TiZrCa₂O₆ [#87]
functional: ML-PBE0
estimated band gap: 5.34 eV

junction between Ba₀.₅Sr₀.₅Hf₀.₅Sn₀.₅O₃ and BaₓSr₁₋ₓTiO₃ (x = 0.5), pseudomorphic on PbTiO₃(001)
functional: an ML model of a dielectric-dependent hybrid with spin–orbit coupling
remark: this method failed a lab check
hole barrier from the first layer into the second: -0.88 eV

Cr₇NbHf₈Ge₈(03-1) surface [#1]
functional: ML-r2SCAN meta-GGA
adsorption energy of O by r2SCAN: -3.08 eV

Al3Sc(111) on ZrO2(101) (tetragonal zirconia structure)
functional: ML-r2SCAN+rVV10 with HSE06 band edges
electron barrier: 1.29 eV

a-Se₈₄As₁₆
functional: an ML model of a learned potential
density: 4.14 g/cm³

a-Ta₂O₅-HfO₂-SiO₂ (molar ratio 25.8:44:30.2)
functional: ML-r2SCAN+rVV10
remark: a learned potential made the glass
density: 6.79 g/cm³

AlZnGd₃S₇ [#173]
functional: ML-r2SCAN meta-GGA
hole mass: 1.26 m_e

Pb₂FeZnS₂O₄ [#100]
functional: ML-r2SCAN+U
bulk modulus: 56 GPa